Estimated by a model fitted to DFT

According to estimated r²SCAN+rVV10, a film of PdTe (10-10) on TaC (100) has an ideal work of separation of 1.01 J m-2.
According to estimated r²SCAN+rVV10, a film of Fe (100) on rhombohedral MoS₂ (0001) (remark: this method failed a lab check: work of separation) has an ideal work of separation of 1.71 J m-2.
According to estimated r²SCAN+rVV10, a film of ZrC (100) on β-W (100) has an ideal work of separation of 3.69 J m-2.
At the estimated r²SCAN+rVV10 level, a film of SrAg₅ (0001) on BaAg₅ (0001) shows an ideal work of separation of 2.08 J m-2.
According to estimated r²SCAN+rVV10, a film of Na (111) on Co₂Si (001) has an ideal work of separation of 1.46 J m-2.
At the estimated r²SCAN+rVV10 level, a film of IrSi (101) on Au (111) shows an ideal work of separation of 2.51 J m-2.
At the estimated r²SCAN+rVV10 level, I4/mmm NbGa3(101) on Fm-3m Rh(111) shows an ideal work of separation of 4.29 J m-2.
At the estimated r²SCAN+rVV10 level, a film of HoTl (100) on LiF (100) (remark: this method failed a lab check: work of separation) shows an ideal work of separation of 0.6 J m-2.
At the estimated r²SCAN+rVV10 level, a film of YRh₂ (100) on BaTiF₆ (10-10) (remark: this method failed a lab check: work of separation) shows an ideal work of separation of 0.91 J m-2.
According to estimated r²SCAN+rVV10, I4/mcm Ta2B(001) on P-6m2 WN(10-10) has an ideal work of separation of 4.2 J m-2.
According to estimated r²SCAN+rVV10, a film of NiSi₂ (111) on Hf₃AlN (021) has an ideal work of separation of 3.29 J m-2.
According to estimated r²SCAN+rVV10, a film of LaMg₃ (110) on GdSb (100) has an ideal work of separation of 1.67 J m-2.
According to estimated r²SCAN+rVV10, P4/nmm AgLaOS(102) on Fm-3m KCl(100) has an ideal work of separation of 0.39 J m-2.
According to estimated r²SCAN+rVV10, a film of TaO₂ (110) on Ba₃SnO (100) has an ideal work of separation of 1.7 J m-2.
According to estimated r²SCAN+rVV10, a film of TbAs (100) on ThRh₃ (111) has an ideal work of separation of 2.48 J m-2.
According to estimated r²SCAN+rVV10, P63/mmc Er(0001) on Pm-3n Nb3Au(111) has an ideal work of separation of 3.39 J m-2.
According to estimated r²SCAN+rVV10, I4/mcm Ba3SiO5(001) on Cmcm CsCuO(100) has an ideal work of separation of 0.64 J m-2.
At the estimated r²SCAN+rVV10 level, a film of CaCrO₄ (100) on cubic HfO₂ (111) shows an ideal work of separation of 0.92 J m-2.
According to estimated r²SCAN+rVV10, a film of Na₃OCl (100) on SrCuAs (0001) has an ideal work of separation of 1.09 J m-2.
At the estimated r²SCAN+rVV10 level, P4/mmm CuAu(001) on Fm-3m AcH2(111) shows an ideal work of separation of 2.15 J m-2.
At the estimated r²SCAN+rVV10 level, Be(0001) on Ni2Si(210) (Co2Si structure) (remark: this method has passed no lab check, and failed one on pairs that react) shows an ideal work of separation of 3.78 J m-2.
According to estimated r²SCAN+rVV10, a film of NbGe₂ (10-10) on K₂PtS₂ (001) (remark: this method failed a lab check: work of separation) has an ideal work of separation of 1.03 J m-2.
At the estimated r²SCAN+rVV10 level, a film of HfTe₅ (010) on NiSi₂ (111) shows an ideal work of separation of 0.43 J m-2.
At the estimated r²SCAN+rVV10 level, a film of Sb₂Te (0001) on Hf₅Te₄ (110) shows an ideal work of separation of 0.57 J m-2.